Wherever a method is named below, the value is a machine-learned estimate of what it would give, not a calculation or measurement. Some random noise has been added.

The estimated r²SCAN number for the segregation energy (minimum dopant energy over interface sites minus its energy within the semiconductor) of a-Tb2O3 on Si(100) with a single Al interstitial at the interface (remark: an idealized interface; a learned potential made the glass) is -4.0 eV.
The estimated r²SCAN value of the bulk-to-interface transfer energy (dopant energy at the best interface site minus that in the semiconductor) for the Pt interstitial at the interface of Si(100) with an overlayer of a-La0.8Si0.2O1.6 (remark: an idealized interface; a learned potential made the glass) is -0.7 eV.
Entry for the Ga (α-gallium)/Si(110) interface with N on a host lattice site (remark: an idealized interface): estimated r²SCAN minimum segregation energy (interface minus semiconductor interior, at the most favourable site) = about -2.61 eV.
According to estimated r²SCAN, the interfacial segregation energy (energy at the preferred interface site, taking the semiconductor interior as zero) for P at a site normally held by Si at an interface site in the Pd2Si/SiGe(110) stack (remark: an idealized interface) equals -1.1 eV.
According to estimated r²SCAN, the bulk-to-interface transfer energy (dopant energy at the best interface site minus that in the semiconductor) for Be on the Si sublattice at the interface of ReSi (relaxed from COD 4124670) on Si(111) (remark: an idealized interface) equals -1.7 eV.
What does estimated r²SCAN give for the minimum segregation energy (interface minus semiconductor interior, at the most favourable site) of Ir2Si on SiGe(110) with N on the Si sublattice at the interface (remark: an idealized interface)? -0.20 eV.
The segregation energy that estimated r²SCAN assigns to the Au interstitial at the interface of Ru2Si on SiGe(100) (remark: an idealized interface) is -1.99 eV.
